Estimates, from a fitted model

# ML-estimated enthalpy of formation from the elements [eV/at.]; ML-estimated heat conductivity [W/(m K)]; ML-estimated volume per atom [Å³ per atom]; ML-estimated melting point [K]; ML-estimated Debye temperature [K]
sodium bismuth fluoride (NaBi3F10): -2.48, 0.76, 14.0, 890, 253
NbS1.75Se0.02: -1.22, 3.6, 18.7, 1600, 331
NiSe0.15O0.85: -1.10, 9, 10.1, 1800, 484
LiSi2PtRh2: -0.81, 16, 13.7, 1600, 358
scandium bromide (ScBr2): -1.83, 2.1, 27, 1100, 183
Zn9Rh2: -0.30, 27, 14.4, 1100, 332
Ag2Sb: 0.01, 25, 20, 860, 186
lanthanum vanadium sulfide (LaVS4): -1.50, 1.4, 23, 1400, 264
iridium arsenide (IrAs): -0.33, 11, 15.7, 1600, 290
CeBrO (P4/nmm): -3.29, 2.5, 21, 1800, 255
bismuth copper oxide (Bi2Cu2O5): -1.08, 2.1, 13.6, 1300, 269
N3O9Y: -0.98, 2.1, 13.4, 610, 279
Cs5I9Te: -1.20, 0.34, 50, 730, 93.5
calcium chromium oxide (Ca3CrO6): -2.78, 3.6, 14.0, 1600, 439
MgNi5: -0.12, 56, 12.2, 1500, 430
yttrium calcium oxide (Y2CaO4): -3.74, 2.9, 13.8, 2400, 493
sodium cadmium hafnium oxide (NaCd0.4Hf1.6O4): -3.15, 2.2, 12.6, 1900, 412
potassium cobalt bromide (KCoBr4): -1.10, 0.9, 31, 620, 130
Nb2.8Ni10.2: -0.27, 27, 12.1, 1600, 389
Nb2CuCl12: -1.29, 1.0, 25, 530, 173
Tb2N: -1.21, 12, 21, 2000, 290
BrF4Na: -1.63, 0.9, 15.2, 420, 220
cobalt manganese phosphide (Co2MnP): -0.45, 22, 11.2, 1500, 461
gallium fluoride (GaF2): -2.61, 3.7, 14.5, 670, 269
intermetallic HfAl2.2Zn0.8: -0.43, 41, 16.9, 1600, 414
terbium antimonide (Tb2Sb): -1.03, 7.2, 28, 2200, 233
GdMgCr4: 0.06, 6.4, 16.8, 1400, 333
strontium holmium ruthenium oxide (SrHo6Ru4O18): -2.78, 2.5, 12.3, 1900, 431
intermetallic Be3Sn2: 0.06, 35, 15.9, 1100, 419
SrMoS4 (I41/a): -1.11, 2.2, 25, 1300, 235
FOTm: -4.23, 5.4, 12.7, 2400, 401
Sr(SeH)2·H2Se: -0.66, 1.8, 19.1, 660, 198